Machine-learning estimates, not calculations

According to ML-DFT (r2SCAN), O hopping between interstitial positions in SiC (F-43m, No. 216) (3C, q=+2) has a migration barrier of 3.35 eV.

At the ML-predicted hybrid DFT (HSE06) level, B migration by the vacancy mechanism in ZnTe (F-43m) (zinc-blende, on Zn's site, paired with a vacancy of Zn, charge -1) shows a migration barrier of 1.92 eV.

According to estimated DFT (r2SCAN), Ge migration by the interstitial mechanism in Si3N4 (P63/m) (β-phase, charge -2) has a migration barrier of 0.38 eV.

At the ML-hybrid DFT (HSE06) level, Fe hopping between interstitial positions in zirconium oxide (ZrO₂) (P4₂/nmc, No. 137) (tetragonal, q=0) shows a migration barrier of 1.38 eV.

At the surrogate hybrid DFT (HSE06) level, Ta migration by the vacancy mechanism in BAs (F-43m) (zinc-blende, on B's site, paired with a vacancy of B, charge 0) shows a migration barrier of 4.03 eV.

At the ML-estimated DFT (r2SCAN) level, Cr hopping between interstitial positions in ordered Hf₀.₅Zr₀.₅O₂ (Pc, No. 7) (ordered ferroelectric, q=+2) shows a migration barrier of 2.26 eV.

At the surrogate hybrid DFT (HSE06) level, Cl hopping between interstitial positions in lanthanum aluminum oxide (LaAlO₃) (R-3c, No. 167) (rhombohedral, q=+3) shows a migration barrier of 2.11 eV.

At the surrogate DFT (r2SCAN) level, V_{N}-mediated C_{N} diffusion in Si₂N₂O (Cmc2₁, No. 36) (orthorhombic, q=+2) shows a migration barrier of 3.67 eV.

At the ML-estimated hybrid DFT (HSE06) level, Ru hopping between interstitial positions in aluminum oxide (Al₂O₃) (C2/m, No. 12) (θ-phase, q=0) shows a migration barrier of 0.62 eV.

At the surrogate DFT (r2SCAN) level, vanadium hopping between interstitial positions in scandium oxide (Sc₂O₃) (Ia-3, No. 206) (bixbyite, q=+5) shows a migration barrier of 1.96 eV.

According to surrogate DFT (r2SCAN), Mn hopping between interstitial positions in zinc selenide (ZnSe) (q=+2) has a migration barrier of 0.61 eV.

At the surrogate hybrid DFT (HSE06) level, Mo hopping between interstitial positions in tungsten selenide (WSe₂) (P6₃/mmc, No. 194) (bulk 2H, q=0) shows a migration barrier of 1.46 eV.

According to ML-predicted DFT (r2SCAN), V_{N}-mediated Pd_{N} diffusion in tantalum nitride (TaN) (P-6m2, No. 187) (WC-type) has a migration barrier of 4.77 eV.

At the estimated hybrid DFT (HSE06) level, As hopping between interstitial positions in yttrium oxide (Y₂O₃) (Ia-3, No. 206) (bixbyite, q=+5) shows a migration barrier of 2.24 eV.

At the ML-predicted DFT (r2SCAN) level, Ta migration by the vacancy mechanism in GaAs (F-43m) (zinc-blende, on Ga's site, paired with a vacancy of Ga, charge -1) shows a migration barrier of 2.03 eV.

At the ML-DFT (r2SCAN) level, vanadium hopping between interstitial positions in tungsten sulfide (WS₂) (P6₃/mmc, No. 194) (bulk 2H, q=+2) shows a migration barrier of 1.28 eV.